{"compound": "SrZn2In", "space_group": "Pmma", "method": "ML-DFT (r2SCAN)", "R at λ = 550 nm [%]": 63.2}
{"compound": "InRh6Ga5", "space_group": "Cmmm", "method": "ML-DFT (r2SCAN)", "smallest eigenvalue of the unscreened plasma frequency tensor [eV]": 4.56}
{"compound": "MgFeO2", "space_group": "P6_3/mmc", "method": "ML-r2SCAN+U and HSE06", "frequency ω of the strongest infrared-active mode [1/cm]": 373}
{"compound": "KTi4Cr2H27C18O6", "space_group": "P2_1/m", "method": "ML-r2SCAN+rVV10 shifted to the HSE06 gap", "ideal solar cell efficiency η (thickness L = 0.5 μm, direct absorption) [%]": 7.0}